Calculated results with some random noise added

approximate HSE06 predicts that the Hf_Al-Mg_Al complex in α-Al2O3 has a thermodynamic -1/-2 level above the valence band of 8.44 eV.
approximate HSE06 predicts that substitutional Mg on the Si site paired with a single C atom replacing O at nearest-neighbour distance in α-quartz SiO2 has a transition level above valence band (-1/-2) of 5.5 eV.
approximate HSE06 gives the 1NN complex of a single N atom replacing O with the Si_Hf substitutional defect in HfZrO4 in Pc (an ordered alloy) a position of the +2/-1 level above the VBM of 2.92 eV.
approximate HSE06 gives Ti at a site normally held by Zr and the N_O substitutional defect side by side in monoclinic ZrO2 in P21/c a transition level above valence band (-1/-2) of 3.97 eV.
approximate HSE06 gives an extra, interstitial H atom in wurtzite BeO in P63mc a location of ε(+1/-1) above the valence band edge of 5.28 eV.
approximate HSE06 predicts that a nearest-neighbor pair of Zr substituting for In and substitutional Mo on the In sublattice in bixbyite In2O3 has a transition level for +4/+3 relative to the VBM of 0.82 eV.
approximate HSE06 predicts that a magnesium atom occupying a silicon site in 4H-SiC in P63mc has a +1/0 charge-state transition energy above the VBM of 0.28 eV.
approximate HSE06 predicts that F on O's site next to a vacancy of Ge in quartz-type GeO2 (remark: F_O–v_Ge(-3) may not be converged; F_O–v_Ge can rearrange into a lower defect) has a transition level above valence band (-1/-3) of 4.09 eV.
approximate HSE06 predicts that Al on B's site in bulk hexagonal BN (remark: some electrons of Al_B(-2) may be the host's own) has a 0/-2 level, VBM-referenced of 5.31 eV.
approximate HSE06 predicts that the carbon vacancy in cubic diamond (C) has a (+1/0) level measured from the valence band maximum of 0.39 eV.
approximate HSE06 predicts that a nearest-neighbor pair of Ca at an Al site and a Be_Al substitution in w-AlN has a E(0/-1) − E_VBM of 0.73 eV.
approximate HSE06 predicts that a missing Ga atom beside substitutional Zn on the Ga sublattice in zinc-blende GaAs in F-43m (remark: Zn_Ga–v_Ga can rearrange into a lower defect) has a -3/-4 ionization level above the VBM of 1.47 eV.